Surrogate-model predictions (not calculations):

Within ML-r2SCAN+rVV10, Fm-3m CeO2(110) on F-43m ZnTe(110) (remark: this method failed a lab check) is found to have a work of separation (WoS) of 0.75 J/m^2.

tetragonal FeSbP2S6O2 (P-4) was studied in ML-r²SCAN, where its estimated electronic band gap equals 1.06 eV.

Within ML-r2SCAN+rVV10, triclinic C11H9NO4 (P-1) is found to have a bulk elastic modulus of 15.5 GPa.

The (10-17) face of rhombohedral Mg8Ga4Fe4S3O21 (R3) was studied in ML-r²SCAN, where its surface energy σ equals 0.98 J/m^2.

the tetragonal Ga2AsP(100) [zincblende (110)]/hexagonal CaIn2P2(0001) heterointerface was studied in ML-r2SCAN+rVV10 with HSE06 band edges, where its valence band offset ΔE_v (positive if lower in CaIn2P2) equals -0.56 eV.

β-AlGaO3/β-Al0.75In0.5Ga0.75O3 (substrate: β-Al0.25Ga1.75O3(001)) was studied in an ML model of a dielectric-dependent hybrid + spin-orbit coupling (remark: this method failed a lab check), where its conduction band offset ΔE_c (positive if lower in β-AlGaO3) equals -0.90 eV.

The (110) face of tetragonal NdNi2P2 (I4/mmm) was studied in ML-r²SCAN, where its r²SCAN ΔE_ads(F) equals -1.78 eV.

C on As's site in Ba(AsF6)2 (P1) (in the growth that favours it most) was studied in ML-r2SCAN+rVV10 with HSE06 band edges (remark: further charges may be stable), where its midgap formation energy equals 1.83 eV.

amorphous Co79B18Ta3 was studied in ML-r²SCAN (remark: a learned potential made the glass), where its energy of formation ΔE_f equals 0.03 eV per atom.

Within ML-HSE06 + spin-orbit coupling, InxGa1−xAs (x = 0.1875)/Al0.375Ga0.625As0.75Sb0.25 (substrate: In0.25Al0.75As(001)) (remark: this method failed a lab check) is found to have a conduction band offset ΔE_c (positive if lower in In0.1875Ga0.8125As) of 0.57 eV.

Within ML-r²SCAN, the TaN/AlAs(110) metal-semiconductor junction is found to have an interfacial energy σ of -0.48 J/m^2.

Within ML-r²SCAN, hexagonal Fe2Ni5Ru2Pt2 (P63mc) is found to have an estimated electronic band gap of 0.00 eV.

Within ML-r²SCAN, crystalline TaTiN2/ZrO2 (remark: a learned potential made the glass) is found to have a work of separation with slabs frozen at the interface geometry of 2.33 J/m^2.

Within ML-r²SCAN, orthorhombic MgCuGe2 (Cmcm) is found to have a plasma frequency of 5.72 eV.

Within ML-r2SCAN+rVV10, triclinic B24H22S4O6 (P-1) is found to have a m_h of 7.7 m_0.

Within ML-r²SCAN, the (110) face of monoclinic MgSnO3 (magnesium metastannate) (C2/c) (from the bulk band edges) is found to have an E_vac − E_VBM of 7.10 eV.

Within ML-r2SCAN with HSE06 band edges, the VNi3/AlGaN2(0001) metal-semiconductor junction (remark: this method failed a lab check) is found to have a barrier height Φ_Bn of 1.64 eV.

Within ML-r2SCAN+rVV10, the (130) surface of Ti3SiC (Cmcm) is found to have a WF of 4.25 eV.

Within ML-r²SCAN, melt-quenched amorphous Al0.77Ta0.23O0.938N0.528 (remark: a learned potential made the glass) is found to have a per-atom formation energy of -2.33 eV per atom.

Within ML-r2SCAN+rVV10, hexagonal Cd(0001)/zinc-blende ZnTe(110), fit 2 (remark: this method failed a lab check) is found to have a work of separation (WoS) of 0.38 J/m^2.

melt-quenched amorphous 93.3HfO2·2.6Y2O3·4.1SiO2 was studied in ML-r2SCAN+rVV10 (remark: a learned potential made the glass), where its energy of formation ΔE_f equals -3.71 eV per atom.

Mg6P7N14 (R-3) was studied in ML-r²SCAN, where its estimated electronic band gap equals 0.05 eV.

trigonal Hf3Pd4Al2 (P-3m1) was studied in ML-r²SCAN, where its ΔE_f equals -0.70 eV per atom.

Within ML-r²SCAN, KSn2ScTe6 (P4/mcc) is found to have a shear modulus of elasticity of 10.3 GPa.

Within ML-PBE0, trigonal Sr2Lu4Sc2O11 (P3) is found to have an estimated electronic band gap of 6.12 eV.

Tl(0001)/arsenene monolayer was studied in ML-r2SCAN+rVV10 with HSE06 band edges (remark: this method failed a lab check), where its barrier height Φ_Bn equals 0.49 eV.

Np4TeMo4WO28 (P-1) was studied in ML-r2SCAN+rVV10, where its shear modulus of elasticity equals 32.7 GPa.

Within ML-r2SCAN+rVV10, triclinic BiAlSn2Te5 (P-1) is found to have a m_h of 0.51 m_0.

Within ML-r²SCAN, monoclinic In5As3P2 (C2) is found to have an optical permittivity ε_opt of 11.5.

Tl(0001) bonded to MgTiO3(10−14) was studied in ML-r2SCAN+rVV10 with HSE06 band edges, where its barrier height Φ_Bn equals 0.85 eV.

Within ML-r²SCAN, the (001) face of orthorhombic Au4RhAs (Pnma) is found to have a CO adsorption energy using the regularized-restored SCAN (r²SCAN) functional of -0.88 eV.

Within ML-r2SCAN+rVV10 with HSE06 band edges, AgMg(110) bonded to corundum-type Al2O3(0001) is found to have a barrier height Φ_Bn of 3.60 eV.